According to ML-DFT (r2SCAN), a crystalline Zn$_{3}$La electrode on ZrO$_{2}$, with 7 O/nm² at the interface (remark: a learned potential made the glass) has an unrelaxed W$_{sep}$ of 3.4 J/m². According to ML-r2SCAN with HSE06 band edges, CaSi on GaN(0001) (remark: this method failed a lab check) has a Schottky barrier Φ$_{n}$ of 0.4 eV. At the ML-r2SCAN, quasi-harmonic to first order level, InNaK$_{2}$F$_{6}$ (P2$_{1}$, monoclinic) shows a mean linear thermal expansion coefficient at room temperature from r2SCAN of 27 ×10⁻⁶ K⁻¹. According to ML-DFT (r2SCAN), orthorhombic PdHo5Sb2 (Pnma) (remark: 4f levels left out) has a predicted band gap of 0.0 eV. According to ML-hybrid DFT (HSE06), a (001) slab of zinc metavanadate (ZnV$_{2}$O$_{6}$) (C2/m, monoclinic) (from the bulk band edges) has an ionisation energy of 7.8 eV. At the ML-r2SCAN with hybrid band edges level, the GaN–Be$_{0.7}$Hf$_{0.3}$O$_{1.3}$ interface (remark: a learned potential made the glass; this method failed a lab check) shows a ΔE$_{c}$ (insulator relative to the semiconductor) of 2.5 eV. At the ML-hybrid DFT (HSE06) level, a H dopant on a Te site in ordered CdTe$_{0.25}$Se$_{0.75}$ (R3m, rhombohedral) (remark: further charges may be stable) shows an ε(0/−1) − E$_{v}$ of 0.9 eV. At the ML-r2SCAN with HSE06 band edges level, a ScPt$_{3}$/BeTe(001) Schottky contact (remark: this method failed a lab check) shows a Schottky barrier Φ$_{n}$ of 1.9 eV. According to ML-r2SCAN+rVV10, the Mg_Hg–Hg_Mg double antisite in ordered VMg$_{0.5}$Hg$_{0.5}$Bi$_{2}$ (I$\bar{4}$m2, tetragonal) (charge: 0) has an E$_{f}$ (close antisite pair) of 0.1 eV. According to ML-r2SCAN+rVV10 with HSE06 band edges, the Ca-ended CaZrO$_{3}$(010) (orthorhombic perovskite type)–Au(111) interface has a Schottky barrier Φ$_{n}$ of 3.0 eV. According to ML-DFT (r2SCAN), a-Si$_{26.2}$Al$_{9.2}$Y$_{3.1}$O$_{43.1}$N$_{18.5}$ (remark: a learned potential made the glass) has an energy of formation (E$_{form}$) of -2.4 eV per atom. At the ML-r2SCAN+rVV10 with HSE06 band edges level, GaAs(100) covered by BaSiN$_{2}$(010) shows an E$_{v}$(film) - E$_{v}$(substrate) of -0.6 eV. According to an ML model of a dielectric-dependent hybrid + SOC, β-Al0.75Ga1.25O3/β-AlGaO3 on β-Al0.25In0.5Ga1.25O3(001) (remark: this method failed a lab check) has an E$_{c}$(second layer) - E$_{c}$(first layer) of 0.2 eV. At the ML-r2SCAN+U level, MoNaRb$_{2}$Cl$_{6}$ (Fm$\bar{3}$m, cubic) shows a predicted band gap of 3.5 eV. At the ML-r2SCAN+rVV10 level, a-Mg$_{51.5}$O$_{42.7}$N$_{5.8}$ (remark: a learned potential made the glass) shows a mass density of 2.8 g/cm3. According to an ML model of the study of a defect (r2SCAN, against HSE06's band edges, with one trapped carrier's self-interaction removed), a Cl interstitial defect in distrontium stannate (Sr$_{2}$SnO$_{4}$) (P4$_{2}$/ncm, tetragonal) (remark: further charges may be stable) has a defect formation energy at mid-gap under the most favorable growth conditions of 3.3 eV. At the ML-DFT (r2SCAN) level, a-Hf$_{17.8}$Ta$_{11.5}$La$_{2.5}$O$_{68.2}$ (remark: a learned potential made the glass) shows a static k value of 19. At the ML-DFT (r2SCAN) level, TiGaO$_{3}$F (Cm, monoclinic) shows an E$_{f}$ of -2.9 eV per atom. At the ML-r2SCAN+rVV10 with HSE06 band edges level, monolayer MoSSe (Se side down) on IrTe2 (remark: this method failed a lab check) shows a Schottky barrier Φ$_{n}$ of 1.2 eV. At the ML-HSE06 + SOC level, a MgTe$_{0.9375}$Se$_{0.0625}$/Al$_{0.75}$In$_{0.25}$Sb heterostructure, pseudomorphic on InP(001) (remark: this method failed a lab check) shows an E$_{c}$(second layer) - E$_{c}$(first layer) of -0.2 eV. According to ML-r2SCAN+rVV10, Nb$_{2}$Mg$_{9}$Te$_{12}$ (P$\bar{3}$1m, trigonal) has an E$_{f}$ of -0.8 eV per atom. According to ML-DFT (r2SCAN), LaC$_{6}$ (100) (Pm$\bar{3}$m, cubic) has an E$_{surf}$ of 1.0 J/m². At the ML-r2SCAN+rVV10 level, InNa$_{3}$P$_{2}$ (P2$_{1}$/c, monoclinic) (temperature: 300 K) shows a lattice thermal conductivity without isotope scattering of 1.0 W m-1 K-1. At the ML-DFT (r2SCAN) level, amorphous SiO2/HfO2 with an oxide layer of 75% La and 25% Nd (remark: a learned potential made the glass; this method failed a lab check; the HfO2 is largely crystalline) shows a ΔV$_{th}$ of -0.63 V. According to ML-r2SCAN+rVV10, InKSb (P4/nmm, tetragonal) has an E$_{f}$ of -0.4 eV per atom. According to ML-DFT (r2SCAN), amorphous Ga45Ta36Ti14Nb5 oxide (remark: a learned potential made the glass) has a static k value of 15. At the ML-r2SCAN+rVV10 level, Zn$_{13}$Al$_{3}$Nb$_{2}$Ti (0001) (P$\bar{3}$m1, trigonal) shows an E$_{vac}$ − E$_{F}$ of 4.4 eV. According to ML-r2SCAN+rVV10, I-42m Cu2ZnGeSe4(101) on P42/mnm MgF2(100) (remark: this method failed a lab check) has a work of separation W$_{sep}$ of 0.3 J/m². According to ML-DFT (r2SCAN), Al$_{2}$GaTe$_{3}$ (C2/m, monoclinic) (remark: without LO-TO splitting) has a top zone-centre optical mode of 415 cm^-1. According to ML-r2SCAN+rVV10, Nb$_{2}$CsPS$_{10}$ (C2/c, monoclinic) has an isotropic average of the lattice thermal conductivity tensor at room temperature without isotopic disorder (phonon Boltzmann equation, r2SCAN meta-GGA) of 0.7 W m-1 K-1. At the ML-r2SCAN with hybrid band edges level, amorphous Sm0.6Hf0.4O1.7 on GaN (remark: a learned potential made the glass; this method failed a lab check; 4f levels left out) shows a ΔE$_{c}$ (insulator relative to the semiconductor) of 1.6 eV. At the ML-DFT (r2SCAN) level, Ca2Cr5Pb3I5O10 (Cmcm) shows a CBM effective mass of 3 mₑ.